* GdOI (space group P4/nmm): ML-r2SCAN+rVV10 DOS-weighted average phonon frequency ω_av 209 cm⁻¹
* Sr5Pr2As2W3O14 (space group I212121): ML-r2SCAN meta-GGA DOS-weighted average phonon frequency ω_av 285 cm⁻¹
* Zn2(SbO4)(OK) (space group Pnnm): ML-r2SCAN meta-GGA DOS-weighted average phonon frequency ω_av 326 cm⁻¹
* CoZn2 (space group C2/m): ML-r2SCAN meta-GGA DOS-weighted average phonon frequency ω_av 164 cm⁻¹
* DyOsB4 (space group Pbam): ML-r2SCAN meta-GGA DOS-weighted average phonon frequency ω_av 463 cm⁻¹
* In2O5 (space group Cc): ML-r2SCAN+rVV10 DOS-weighted average phonon frequency ω_av 353 cm⁻¹
* BSbSe4 (space group I222): ML-r2SCAN+rVV10 DOS-weighted average phonon frequency ω_av 204 cm⁻¹
* Ga2N5 (space group I4/m): ML-r2SCAN+rVV10 DOS-weighted average phonon frequency ω_av 484 cm⁻¹
* ZnErPSe (space group R3m): ML-r2SCAN+rVV10 DOS-weighted average phonon frequency ω_av 169 cm⁻¹
* Ba2ScTaS6 (space group P2_1/c): ML-r2SCAN meta-GGA DOS-weighted average phonon frequency ω_av 174 cm⁻¹
* KGaI4 (space group P2_1/c): ML-r2SCAN+rVV10 DOS-weighted average phonon frequency ω_av 91 cm⁻¹
* Na2MoCl6 (space group R-3): ML-r2SCAN+rVV10 DOS-weighted average phonon frequency ω_av 166 cm⁻¹
* Zr2TeSe (space group P6_222): ML-r2SCAN meta-GGA DOS-weighted average phonon frequency ω_av 158 cm⁻¹
* Hg2CdS3 (space group Cc): ML-r2SCAN+rVV10 DOS-weighted average phonon frequency ω_av 154 cm⁻¹
* SnTa2O6 (space group Pc): ML-r2SCAN meta-GGA DOS-weighted average phonon frequency ω_av 344 cm⁻¹
* Mg2BeP2 (space group P3m1): ML-r2SCAN meta-GGA DOS-weighted average phonon frequency ω_av 281 cm⁻¹
* Cr(SnH4)H (space group C2/c): ML-r2SCAN+U DOS-weighted average phonon frequency ω_av 822 cm⁻¹
* RbAl(BH4)4 (space group Fddd): ML-r2SCAN meta-GGA DOS-weighted average phonon frequency ω_av 1093 cm⁻¹
* Mn2TcBi (space group Imm2): ML-r2SCAN meta-GGA DOS-weighted average phonon frequency ω_av 141 cm⁻¹
* Mn3Ge11Te6S12 (space group R-3m): ML-r2SCAN+rVV10 DOS-weighted average phonon frequency ω_av 160 cm⁻¹
* MgTi4Ni3Te4O24 (space group P-1): ML-r2SCAN+U DOS-weighted average phonon frequency ω_av 401 cm⁻¹
* Al4SnPbO6 (space group Ama2): ML-r2SCAN meta-GGA DOS-weighted average phonon frequency ω_av 407 cm⁻¹
* LaSbO4 (space group C2/c): ML-r2SCAN meta-GGA DOS-weighted average phonon frequency ω_av 344 cm⁻¹
* Mg6VN5 (space group P6_3/mcm): ML-r2SCAN meta-GGA DOS-weighted average phonon frequency ω_av 388 cm⁻¹
* Ca28Mg2ScTiAl2 (space group C2): ML-r2SCAN meta-GGA DOS-weighted average phonon frequency ω_av 127 cm⁻¹
* Ag3F8 (space group P2_1/c): ML-r2SCAN meta-GGA DOS-weighted average phonon frequency ω_av 257 cm⁻¹
* Sr2As6PtPb6O25 (space group P1): ML-r2SCAN meta-GGA DOS-weighted average phonon frequency ω_av 341 cm⁻¹
* C7H6ClNO2 (space group P-1): ML-r2SCAN+rVV10 DOS-weighted average phonon frequency ω_av 1058 cm⁻¹
* Bi2MgTiO6 (space group P1): ML-r2SCAN meta-GGA DOS-weighted average phonon frequency ω_av 324 cm⁻¹
* InHfSbS5 (space group P3m1): ML-r2SCAN+rVV10 DOS-weighted average phonon frequency ω_av 184 cm⁻¹
* Na8PtO6 (space group R-3): ML-r2SCAN meta-GGA DOS-weighted average phonon frequency ω_av 281 cm⁻¹
* CsMnS4 (space group P4/nbm): ML-r2SCAN+rVV10 DOS-weighted average phonon frequency ω_av 202 cm⁻¹